Output of a DFT surrogate for real and hypothetical materials:

* InAsSe$_{3}$S in P1, triclinic, at T = 300 K: ML-r2SCAN+rVV10 C$_{V}$ per unit volume 1.40 MJ/(m³ K)